Estimates for ideal, clean interfaces

formula  theory  remark  ideal work of separation [J m⁻²]
cubic CoAl(100)/cubic Au(111) junction  ML-estimated r2SCAN+rVV10  -  3.4
trigonal SrZn2As2(0001)/trigonal Ge2As2Te5(0001) junction  ML-estimated r2SCAN+rVV10  -  0.6
hexagonal CoSn(10-10)/cubic V(111) junction  ML-estimated r2SCAN+rVV10  -  4.2
hexagonal YCo5(10-10)/rhombohedral CaPdF6(01-12) junction  ML-estimated r2SCAN+rVV10  this method failed a lab check: work of separation  5.3